formula	space group	case	theory	remark	result
Ti3MoC4	Cmmm	(110) surface	an ML model of the study of adsorption in HSE06 (starting from r2SCAN's structures)	-	HSE06 ΔE_ads(O) -1.21 eV
Ni alloyed with Sc (T = 400 K)	-	-	ML-DFT (r2SCAN)	-	grain boundary segregation free energy -1.00 eV
triclinic Ca3La3Mn6Ga2Pt2 (1 -1 0) surface	P1	-	ML-DFT (r2SCAN)	-	E_vac − E_F 2.97 eV
HfCu2O4	Fd-3m	(311) surface	ML-r2SCAN+U	-	E_surf 1.19 J/m2
Ti2ZnN	P63/mmc	neutral N vacancy, N-rich	ML-DFT (r2SCAN)	-	ΔE_f 4.99 eV
Bi	R-3m	dilute Y solute	ML-r2SCAN+rVV10	-	solution energy relative to the elemental solute -0.85 eV
tetragonal MgCd2Sb2 (1 1 0) surface	P4_2/nmc	-	ML-r2SCAN+rVV10	-	E_surf 0.49 J/m2
LuN(100) with a HfW2(100) overlayer	-	-	ML-r2SCAN+rVV10 with HSE06 band edges	this method failed a lab check	electron barrier height -0.12 eV
cubic Mn4GeSe8	F-43m	-	ML-DFT (r2SCAN)	-	compression modulus 44.7 GPa
Zr4NiCu3	P-6m2	-	ML-DFT (r2SCAN)	-	room-temperature resistivity 82 micro-ohm cm
Ag2CaHfF8	P-1	-	ML-hybrid DFT (HSE06)	-	E_f -3.07 eV/atom
rhombohedral Mg2HfZrN4	R-3m	-	ML-hybrid DFT (HSE06)	-	estimated bandgap energy 2.18 eV